1. Co₂₃B₃N₃(010) surface [#72]: ML-r2SCAN meta-GGA meta-GGA (r2SCAN) adsorption energy for *F -0.94 eV
2. ZnMgS₂(101̄4) surface [#166]: ML-r2SCAN meta-GGA ionisation energy 5.57 eV